Properties predicted by machine learning for real and hypothetical materials (not first-principles results)

compound, theory, remark, formation energy [eV/atom]
melt-quenched amorphous As₄₁Se₂₉Te₂₀Si₁₀, ML-r²SCAN+D3, a learned potential made the glass, 0.0
melt-quenched amorphous SiO₂-SrO (molar ratio 96:4), ML-DFT-r2SCAN, a learned potential made the glass, -2.9
melt-quenched amorphous Ge₃₉S₂₄Se₁₆Si₁₂Sb₉, ML-r²SCAN+D3, a learned potential made the glass, -0.1
melt-quenched amorphous Ge₆₁Te₂₈Sb₁₁, ML-r²SCAN+D3, a learned potential made the glass, 0.0
melt-quenched amorphous Se₅₇As₂₆Sb₁₁Al₆, ML-r²SCAN+D3, a learned potential made the glass, -0.2
melt-quenched amorphous SiO₂-MgO-Al₂O₃ (molar ratio 70.5:24.2:5.3), ML-DFT-r2SCAN, a learned potential made the glass, -2.9
amorphous Ge25Sb15S60, ML-r²SCAN+D3, a learned potential made the glass, -0.2
amorphous Si31Ge19Te40Se10, ML-r²SCAN+D3, a learned potential made the glass, 0.0